Surrogate-model predictions for materials that may not exist (not calculations).

[ML-r²SCAN with HSE06 band edges] Zr2N2Se (P63/mmc), Ir_Zr (remark: further charges may be stable): (0/-) charge transition level above the VBM = 0.61 eV
[ML-HSE06] GaSi2As (Pmn21), As_i (remark: further charges may be stable): (0/-) charge transition level above the VBM = 0.72 eV
[ML-HSE06] MgGeN2 (magnesium germanium nitride) (Pna21), V_Mg (remark: further charges may be stable): (0/-) charge transition level above the VBM = 1.34 eV
[ML-HSE06] GeSi3 (P-4m2), Ga_Ge (remark: further charges may be stable): (0/-) charge transition level above the VBM = 0.03 eV
[ML-DD-RSH-CAM] epsilon-dithulium trisulfide, V_S (remark: further charges may be stable; 4f levels left out): (0/-) charge transition level above the VBM = 3.89 eV
[ML-r²SCAN with HSE06 band edges] BeTiN2 (Pna21), Si_N (remark: further charges may be stable): (0/-) charge transition level above the VBM = 2.42 eV
[ML-HSE06] YGa3O6 (P42/nmc), Mg_Y (remark: further charges may be stable): (0/-) charge transition level above the VBM = 0.83 eV
[ML-r²SCAN with HSE06 band edges] Ca10As2S7 (P21/c), V_Ca (remark: further charges may be stable): (0/-) charge transition level above the VBM = 0.25 eV
[ML-r²SCAN with HSE06 band edges] Ca2ZrSnSi2O10 (P-1), V_Si (remark: further charges may be stable): (0/-) charge transition level above the VBM = 2.35 eV
[ML-r²SCAN+rVV10 with HSE06 band edges] Cd3SeS2 (Fdd2), In_Cd (remark: further charges may be stable): (0/-) charge transition level above the VBM = 2.18 eV
[ML-HSE06] Eu2SnBi6S12 (Pnma), V_S (remark: further charges may be stable): (0/-) charge transition level above the VBM = 0.99 eV
[ML-HSE06] grossular garnet Ca3Al2Si3O12, Mg_Al (remark: further charges may be stable): (0/-) charge transition level above the VBM = 0.71 eV
[ML-r²SCAN with HSE06 band edges] TiO2 (titanium(IV) oxide) (P3121), Zn_Ti (remark: further charges may be stable): (0/-) charge transition level above the VBM = 2.04 eV
[ML-r²SCAN with HSE06 band edges] Li12BiNb3O16 (P2), O_i (remark: further charges may be stable): (0/-) charge transition level above the VBM = 2.73 eV
[ML-DD-RSH-CAM] K2BeSnSe4 (Pca21), K vacancy (remark: further charges may be stable): (0/-) charge transition level above the VBM = 0.65 eV
[ML-HSE06] C19H14O3 (P-1), V_C (remark: further charges may be stable): (0/-) charge transition level above the VBM = 3.05 eV
[ML-r²SCAN+rVV10 with HSE06 band edges] CdMgTe2 (Cm), V_Mg (remark: further charges may be stable): (0/-) charge transition level above the VBM = 0.72 eV
[ML-HSE06] Li5TaO5 (C2/m), N_O (remark: further charges may be stable): (0/-) charge transition level above the VBM = 1.68 eV
[ML-r²SCAN with HSE06 band edges] InHfTaO6 (P-31c), V_O (remark: further charges may be stable): (0/-) charge transition level above the VBM = 4.49 eV
[ML-r²SCAN with HSE06 band edges] Ca3WN4 (Pmn21), Li_Ca (remark: further charges may be stable): (0/-) charge transition level above the VBM = 0.57 eV
[ML-r²SCAN with HSE06 band edges] Sr2CoTaO6 (P63/mmc), W_Ta (remark: further charges may be stable): (0/-) charge transition level above the VBM = 3.54 eV
[ML-HSE06] CdZn2S3 (Cmc21), N_S (remark: further charges may be stable): (0/-) charge transition level above the VBM = 0.51 eV
[ML-HSE06] BaNiF4 (Cmc21), interstitial F (remark: further charges may be stable): (0/-) charge transition level above the VBM = 1.50 eV
[ML-r²SCAN+rVV10 with HSE06 band edges] GeAsS (Pnna), Bi_S (remark: further charges may be stable): (0/-) charge transition level above the VBM = 1.48 eV
[ML-HSE06] calcium metagermanate garnet, Al_Ge (remark: further charges may be stable): (0/-) charge transition level above the VBM = 0.91 eV
[ML-HSE06] KErO₂ (R3̄m), Co substituting for Er (remark: further charges may be stable; 4f levels left out): (0/-) charge transition level above the VBM = 1.80 eV
[ML-r²SCAN with HSE06 band edges] cubic indium mononitride, Zn_In (remark: further charges may be stable): (0/-) charge transition level above the VBM = 0.11 eV
[ML-HSE06] corundum-type Mg4Nb2O9, Co_O (remark: further charges may be stable): (0/-) charge transition level above the VBM = 3.99 eV
[ML-r²SCAN with HSE06 band edges] NaYZrS4 (P2/m), S_Zr (remark: further charges may be stable): (0/-) charge transition level above the VBM = 1.45 eV
[ML-r²SCAN+rVV10 with HSE06 band edges] Te2O3F2 (P-1), N on Te's site (remark: further charges may be stable): (0/-) charge transition level above the VBM = 1.55 eV
[ML-r²SCAN with HSE06 band edges] Mg3BN3 (magnesium boronitride) (P63/mmc), Si_B (remark: further charges may be stable): (0/-) charge transition level above the VBM = 1.42 eV
[ML-HSE06] Ag8GaRh7S16 (C2/m), N_S (remark: further charges may be stable): (0/-) charge transition level above the VBM = 0.26 eV